Machine-learning estimates, not calculations

3C-silicon carbide, boron-chlorine pair (BSi–ClSi)
functional: ML-HSE
binding energy of the complex for neutral defects (positive if bound): 2.58 eV

diamond (carbon), germanium-nitrogen pair (Ge<sub>C</sub>–N<sub>i</sub>)
functional: estimated HSE
binding energy of the complex for Fermi level in the middle of the gap (positive if bound): 0.1 eV

alpha-quartz silica, copper-scandium pair (CuSi–ScSi)
functional: ML-predicted HSE
binding energy of the complex for (Cu<sub>Si</sub>-Sc<sub>Si</sub>)<sup>-3</sup> formed from Cu<sub>Si</sub><sup>-2</sup> + Sc<sub>Si</sub><sup>-1</sup> (positive if bound): -1.13 eV

gallium nitride (GaN), boron-niobium pair (BGa–NbGa)
functional: ML-estimated HSE
binding energy of the complex for (B<sub>Ga</sub>-Nb<sub>Ga</sub>)<sup>+2</sup> formed from B<sub>Ga</sub><sup>0</sup> + Nb<sub>Ga</sub><sup>+2</sup> (positive if bound): 0.26 eV

ferroelectric orthorhombic hafnium oxide, boron-chromium pair (B<sub>Hf</sub>–Cr<sub>i</sub>)
functional: ML-HSE
binding energy of the complex for (B<sub>Hf</sub>-Cr<sub>i</sub>)<sup>+2</sup> formed from B<sub>Hf</sub><sup>-1</sup> + Cr<sub>i</sub><sup>+3</sup> (positive if bound): 2.54 eV

wurtzite ZnO [P63mc], Cu on Zn's site next to interstitial Ni
functional: ML-HSE
binding energy of the complex for neutral defects (positive if bound): 0.97 eV

gallium arsenide (GaAs), boron-beryllium pair (B<sub>Ga</sub>–Be<sub>i</sub>)
functional: surrogate HSE
binding energy of the complex for (B<sub>Ga</sub>-Be<sub>i</sub>)<sup>0</sup> formed from B<sub>Ga</sub><sup>0</sup> + Be<sub>i</sub><sup>0</sup> (positive if bound): 0.67 eV

silicon (Si), silver-silicon pair (Ag<sub>Si</sub>–Si<sub>i</sub>)
functional: ML-predicted HSE
binding energy of the complex for (Ag<sub>Si</sub>-Si<sub>i</sub>)<sup>+1</sup> formed from Ag<sub>Si</sub><sup>0</sup> + Si<sub>i</sub><sup>+1</sup> (positive if bound): 3.14 eV

HZO (HfZrO<sub>4</sub>) [No. 7], cadmium-yttrium pair (CdHf–YZr), atomically ordered alloy
functional: ML-estimated HSE
binding energy of the complex for (Cd<sub>Hf</sub>-Y<sub>Zr</sub>)<sup>+1</sup> formed from Cd<sub>Hf</sub><sup>+1</sup> + Y<sub>Zr</sub><sup>0</sup> (positive if bound): 0.68 eV

molybdenite (molybdenum disulfide) [No. 194], oxygen-tellurium pair (OS–TeS)
functional: ML-predicted HSE
binding energy of the complex for Fermi level at the valence band maximum (positive if bound): 0.15 eV

2H-WSe2 [P63/mmc], Mg on W's site next to Ti on W's site
functional: ML-predicted HSE
binding energy of the complex for neutral defects (positive if bound): 0.66 eV

zirconium silicate (ZrSiO<sub>4</sub>) [No. 141], molybdenum-niobium pair (MoSi–NbZr)
functional: ML-HSE
binding energy of the complex for Fermi level at the valence band maximum (positive if bound): -0.49 eV